Surrogate-model predictions

[ML-r²SCAN+rVV10 with HSE06 band edges] Mo(110)/TeO2(100): Schottky barrier height for electrons = 1.99 eV
[ML-r²SCAN+rVV10 with HSE06 band edges] V(110)/TiO2-terminated BaTiO3(001): Schottky barrier height for electrons = -0.13 eV
[ML-r²SCAN+rVV10 with HSE06 band edges] Pt(001)/MgSiN2(100): Schottky barrier height for electrons = 3.65 eV
[ML-r²SCAN+rVV10 with HSE06 band edges] Co(0001)/KTaO3(110): Schottky barrier height for electrons = -0.26 eV
[ML-r²SCAN+rVV10 with HSE06 band edges] NiAl(110)/CaCO3(10−14): Schottky barrier height for electrons = 3.44 eV
[ML-r²SCAN+rVV10 with HSE06 band edges] Pt3Sn(111)/zinc blende-type SiC(110): Schottky barrier height for electrons = 0.87 eV
[ML-r²SCAN+rVV10 with HSE06 band edges] Na(110)/diamond-type C(001): Schottky barrier height for electrons = 4.00 eV
[ML-r²SCAN+rVV10 with HSE06 band edges] Cu3Au(111)/LaScO3(100): Schottky barrier height for electrons = 2.62 eV